Machine-learned estimates follow: all values approximate what the named method would give, and none is a calculation or measurement. Some random noise has been added.

Q: What is the estimated r²SCAN segregation energy per dopant atom for TiAl3 on Si (111) with a single F interstitial at the interface (remark: an idealized interface)? A: about -1.9 eV.
Entry for TiN (001)/Mo-ended Mo2B (001) (CuAl2 structure) with 8.2e14 Mn atoms per square centimetre between film and substrate (remark: this method has passed no lab check, and failed one on pairs that react): estimated r2SCAN+rVV10 relaxed interfacial work of separation = 3.8 J/m2.
Next is Zr on Ge's site next to interstitial Pt in diamond-cubic Ge (Fd-3m), where estimated HSE06 puts the binding energy E_b (neutral pair from neutral constituents, energy released on pairing) at about 2.9 eV.
The estimated r2SCAN+rVV10 functional places the relaxed work of separation for Nb (110) deposited over Cl at a coverage of 0.19 ML on NbB (111) (CrB structure) (remark: this method has passed no lab check, and failed one on pairs that react) at 3.0 J/m2.
Estimated r²SCAN interface segregation energy for a substitutional Sn atom at the junction of Ti and SiGe (001) (remark: an idealized interface): -0.1 eV.
The estimated r2SCAN+rVV10 functional places the impurity-modified work of separation for Ir (001) on YVO4 (100) (zircon structure) with Al at 2.2 atoms per nm² where the two meet (remark: this method failed a lab check: a work of adhesion's change between two substrates) at 1.3 J/m2.
Estimated r²SCAN predicts the relaxed work of separation (impurity left on the energetically preferred surface) for ZrO2 (001) (tetragonal zirconia structure) covered first with S at a dose of 3.9e14 cm^-2 and then with Co (0001) (remark: not checked against measurements) to be about 0.3 J/m2.
Estimated HSE06 predicts the pair binding energy (isolated defects minus complex) for neutral pair from neutral constituents for the complex formed by an yttrium-on-indium substitution and a hafnium-on-indium substitution in cubic diindium trioxide to be 0.13 eV.
The estimated HSE06 number for the pair binding energy (energy cost of separating the pair) for neutral pair from neutral constituents of interstitial tantalum paired with interstitial zirconium in germanium is about 1.2 eV.
For interstitial gold complexed with a cerium vacancy in ceria (cerium(IV) oxide) (No. 225), the estimated HSE06 association energy (neutral pair from neutral constituents, energy cost of separating the pair) is 4.7 eV.
As for Li (110) on TaN-ended Ta2N (-12-11) (ε-Fe2N structure) with H at a dose of 1.4e15 cm^-2 where the two meet (remark: not checked against measurements), the relaxed separation work (lower of the values for leaving the impurity on the film or on the substrate) with estimated r²SCAN comes out at 1.9 J/m2.
Note that the estimated HSE06 association energy (neutral pair from neutral constituents, positive if bound) for a defect pair of Ba replacing La and a Ni interstitial defect in rhombohedral LAO is 4.2 eV.
Turning to Ca_Ti-Te_O in tetragonal STO (I4/mcm), the estimated HSE06 binding energy (positive if they attract) (between neutral defects) amounts to 0.1 eV.
